Within ML-r2SCAN, a film of Nb3Pt on amorphous HfO2 (remark: a learned potential made the glass; this method failed a lab check) is found to have an effective work function (EWF) of 3.8 eV. Within ML-r2SCAN with HSE06's shift, glassy Sn0.37Ga0.34Zn0.27In0.02O1.55 (remark: a learned potential made the glass; this method failed a lab check) is found to have a predicted optical band gap E_g from the Tauc plot of 2.5 eV. Within ML-r2SCAN, a film of Nb3Al on amorphous HfO2 (remark: a learned potential made the glass) is found to have an unrelaxed W_sep of 2.5 J/m2. N solute in Ni at 900 K was studied in ML-r2SCAN, where its Gibbs free energy of grain boundary segregation equals -0.8 eV. Within ML-r2SCAN+D4, TiTe2 [P-3m1] is found to have a formation enthalpy of -0.8 eV atom⁻¹. the PrNbO4(110)/BaSi2O5(100) heterointerface was studied in ML-r2SCAN+rVV10 with HSE06 band edges (remark: 4f levels left out), where its VBO (PrNbO4 − BaSi2O5) equals 1.1 eV. Within ML-r2SCANh, monoclinic La2MoO6 [C2/c, No. 15] is found to have an ε_s of 18. Within ML-PBEsol, rhombohedral Er3ZrN4 [R3m, No. 160] is found to have a bulk modulus B_0 of 200 GPa. WIr3 on InGaAs2(001) was studied in ML-r2SCAN, where its interface energy equals 1.4 J/m2. trigonal TiFePd2Te3 [P3m1, No. 156] was studied in ML-PBEsol, where its bulk modulus B_0 equals 76 GPa. Within ML-r2SCAN, quasi-harmonic to first order, orthorhombic CsKPbO3 [Cmcm, No. 63] is found to have an average linear CTE at 300 K (r2SCAN) of 23 10⁻⁶/K. amorphous As38Ge16P12Se34 was studied in ML-r2SCAN+rVV10 (remark: a learned potential made the glass), where its per-atom formation energy equals 0.0 eV atom⁻¹. orthorhombic Cs2PbSn [Ibca, No. 73] was studied in ML-r2SCAN, where its m_e* equals 0.7 m0. Within ML-r2SCAN, tetragonal Rh2CoSn [I4/mmm, No. 139] is found to have a predicted electronic band gap of 0.0 eV. Within ML-PBEsol, Ba3YHf2O9 [P-3m1] is found to have a predicted electronic band gap of 0.0 eV. tetragonal Ta5SiB2 (101) [I-42m, No. 121] was studied in ML-r2SCAN, where its work function equals 4.0 eV. Within ML-r2SCAN+rVV10 with HSE06 band edges, Cu3Au(111) in contact with BN(0001) (layered boron nitride type) is found to have an n-type barrier height of 3.5 eV. hexagonal NaHf2N3 [P6_3/mmc, No. 194] was studied in ML-r2SCAN, where its predicted electronic band gap equals 2.2 eV. monoclinic TaAlInSbF12 [C2, No. 5] was studied in ML-r2SCAN, where its shear elastic modulus equals 8 GPa. Sn(100)/1L arsenene was studied in ML-r2SCAN+rVV10, where its unrelaxed work of adhesion equals 0.4 J/m2. c-BN(110) with a TaIr3 overlayer was studied in ML-r2SCAN, where its interface energy equals 4.3 J/m2. Within ML-r2SCAN, orthorhombic LaBeSi (010) [Cmcm, No. 63] is found to have a work function of 2.2 eV. CdSe(000-1) with a WC overlayer was studied in ML-r2SCAN, where its interface energy equals 2.2 J/m2. GaP/Ga0.125Al0.875As0.6875P0.3125 on InP(001) was studied in ML-HSE06 + SOC (remark: this method failed a lab check), where its CBO (Ga0.125Al0.875As0.6875P0.3125 − GaP) equals 0.2 eV.